Surrogate-model predictions

zinc-blende AsGa, vacancy-assisted diffusion of substitutional Ta on Ga sites, 1- charge state
functional: ML-r2SCAN meta-GGA
migration barrier: 2.01 eV

monoclinic O₂Zr, vacancy-assisted diffusion of substitutional Fe on Zr sites, 5- charge state
functional: ML-estimated r2SCAN meta-GGA
migration barrier: 2.25 eV

SiC in F-43m, Zr migration by the interstitial mechanism, 3C, charge 0
functional: estimated r2SCAN meta-GGA
migration barrier: 1.71 eV

wurtzite AlN, diffusion of interstitial Co, 3+ charge state
functional: ML-estimated r2SCAN meta-GGA
migration barrier: 2.83 eV

diamond-cubic Si, diffusion of interstitial Se, neutral charge state
functional: estimated r2SCAN meta-GGA
migration barrier: 1.45 eV

fcc Ir, diffusion of interstitial He
functional: ML-predicted r2SCAN meta-GGA
migration barrier: 0.48 eV

bixbyite In₂O₃, diffusion of interstitial Cl, 3+ charge state
functional: surrogate r2SCAN meta-GGA
migration barrier: 1.65 eV

bixbyite O₃Sc₂, diffusion of interstitial C, neutral charge state
functional: estimated r2SCAN meta-GGA
migration barrier: 2.24 eV

rhombohedral FOY, vacancy-assisted diffusion of substitutional Be on Y sites, 4- charge state
functional: ML-r2SCAN meta-GGA
migration barrier: 2.52 eV

hexagonal La₂O₃, diffusion of interstitial Pd, neutral charge state
functional: surrogate HSE06 hybrid DFT
migration barrier: 0.63 eV

β-Ga₂O₃, diffusion of interstitial Mn, 4+ charge state
functional: surrogate r2SCAN meta-GGA
migration barrier: 1.42 eV

zircon-type O₄SiZr, diffusion of interstitial I, 1- charge state
functional: surrogate HSE06 hybrid DFT
migration barrier: 0.21 eV

Ag in Fm-3m, Cd migration by the vacancy mechanism, fcc, on Ag's site, paired with a vacancy of Ag
functional: ML-r2SCAN meta-GGA
migration barrier: 0.7 eV

cuprite Cu₂O, diffusion of interstitial Si, neutral charge state
functional: ML-r2SCAN meta-GGA
migration barrier: 0.66 eV

zinc-blende SeZn, diffusion of interstitial Pd, 1+ charge state
functional: surrogate r2SCAN meta-GGA
migration barrier: 0.27 eV

zinc-blende GaP, diffusion of interstitial S, 2+ charge state
functional: estimated r2SCAN meta-GGA
migration barrier: 1.51 eV

HfO2 in Pca21, Sc migration by the interstitial mechanism, polar orthorhombic, charge +3
functional: ML-estimated r2SCAN meta-GGA
migration barrier: 2.38 eV

rutile GeO₂, vacancy-assisted diffusion of substitutional Nb on Ge sites, 3- charge state
functional: ML-predicted r2SCAN meta-GGA
migration barrier: 3.26 eV

garnet Al₅O₁₂Y₃, diffusion of interstitial Ru, 3+ charge state
functional: estimated r2SCAN meta-GGA
migration barrier: 1.3 eV

θ-Al₂O₃, diffusion of interstitial C, neutral charge state
functional: ML-estimated HSE06 hybrid DFT
migration barrier: 1.34 eV

bulk 2H-Se₂W, diffusion of interstitial Sb, neutral charge state
functional: estimated r2SCAN meta-GGA
migration barrier: 1.14 eV

diamond-cubic Ge, diffusion of interstitial C, 2- charge state
functional: ML-estimated HSE06 hybrid DFT
migration barrier: 0.71 eV

Si2N2O in Cmc21, B migration by the interstitial mechanism, orthorhombic, charge +1
functional: estimated r2SCAN meta-GGA
migration barrier: 1.49 eV

LiTaO3 in R3c, Pt migration by the interstitial mechanism, rhombohedral, charge +2
functional: ML-HSE06 hybrid DFT
migration barrier: 2.02 eV